Sr₃Ti₂Zn₄Pd₁₁ [I4₁/amd] was studied in ML-r2SCAN meta-GGA, where its plasma frequency equals 2.62 eV.

a film of Ti₃Be on a-SiO₂ was studied in ML-r2SCAN meta-GGA (remark: a learned potential made the glass; this method failed a lab check), where its effective metal work function equals 3.74 eV.

1L-TiS₃ supported on VN (100) was studied in ML-r2SCAN+rVV10 with HSE06 band edges (remark: this method failed a lab check), where its n-type barrier height equals 0.11 eV.

amorphous Se69Mg31 oxide was studied in ML-HSE06 hybrid DFT (remark: a learned potential made the glass), where its estimated Eg including tail states equals 4.43 eV.

cubic GaP (110) with a cubic SrF₂ (110) overlayer, lattice match 2 was studied in ML-r2SCAN+rVV10 with HSE06 band edges, where its barrier height for holes going from SrF₂ to GaP equals -5.43 eV.

Within ML-r2SCAN meta-GGA, a neutral vacancy on the O sublattice (V_O) in RbBiO₃ [R3̄] (oxygen-rich environment) is found to have a formation energy of 1.44 eV.

Within ML-r2SCAN meta-GGA, Be₅O₅H [Cm] is found to have a me* of 1.27 m_e.

Na3BP2O8 [C2/c] was studied in an ML model of an optimally tuned hybrid, where its estimated electronic band gap equals 9.69 eV.

Within ML-HSE06 hybrid DFT, Li on Ca's site in CaGe2O5 [P-1] (remark: further charges may be stable) is found to have an ε(0/-) − Ev of 0.96 eV.

Within ML-HSE06 hybrid DFT, a native Br interstitial (Brᵢ) in AgHgSeBr [Pmma] (remark: further charges may be stable) is found to have an ε(0/-) − Ev of 0.90 eV.

Within ML-r2SCAN meta-GGA, amorphous Mg45As30Sc25 oxide (remark: a learned potential made the glass) is found to have a formation energy E_f of -2.79 eV atom⁻¹.

monoclinic BiVO₄ (110) with a cubic SrO (100) overlayer was studied in ML-r2SCAN+rVV10 with HSE06 band edges, where its barrier height for holes going from SrO to BiVO₄ equals 0.54 eV.

Within ML-r2SCAN+rVV10, cubic HoTe (100) on top of chalcopyrite CuAlTe₂ (110), lattice match 2 (remark: this method failed a lab check) is found to have an ideal work of separation of 0.72 J/m^2.

Y3Ga on amorphous SiO2 was studied in ML-r2SCAN meta-GGA (remark: a learned potential made the glass), where its work of adhesion Wad for rigid separation equals 3.21 J/m^2.

Si-Sr-Ta-O-N glass (cation ratio Si:Sr:Ta = 60:24:16, N/(N+O) = 0.25) was studied in ML-r2SCAN meta-GGA (remark: a learned potential made the glass), where its formation energy E_f equals -2.51 eV atom⁻¹.

A dilute P solute in Sb [R-3m] was studied in ML-r2SCAN+rVV10, where its ΔH_sol (elemental solute reference) equals 0.44 eV.

1L-GaSe supported on TiTe₂ was studied in ML-r2SCAN+rVV10, where its work of adhesion W_adh for rigid separation equals 0.25 J/m^2.

Within ML-r2SCANh, Sr2MgO2(SO4) [Cmme] is found to have a static relative permittivity of 10.5.

Cd0.375Mg0.625Se/AlAs0.125P0.0625Sb0.8125 on Hg0.25Zn0.75Se(001) was studied in ML-HSE06 + spin-orbit coupling (remark: this method failed a lab check), where its barrier height for electrons going from Cd₀.₃₇₅Mg₀.₆₂₅Se to AlAs₀.₁₂₅P₀.₀₆₂₅Sb₀.₈₁₂₅ equals 0.37 eV.

Ta₃Ti₂₁Re₁₆Au₈ [P6/mmm] was studied in ML-r2SCAN meta-GGA, where its estimated electronic band gap equals 0.00 eV.

A (010) slab of Ca₇Tl₃N₂ [Cmmm] was studied in ML-DFT (PBEsol), where its E_surf equals 0.68 J/m^2.

Within ML-r2SCAN+rVV10, the YF₃ (010) (β-YF3 structure)–Tl (0001) interface (remark: this method failed a lab check) is found to have an ideal work of separation of 0.28 J/m^2.

A (101) slab of Cs₆Sr₃In₅As₉ [C2/c] was studied in ML-r2SCAN+rVV10, where its ionization potential (IP) equals 2.95 eV.

Within ML-r2SCAN meta-GGA, BaMg₂Pd [Cmcm] is found to have an intrinsic resistivity at 300 K of 30.4 μΩ-cm.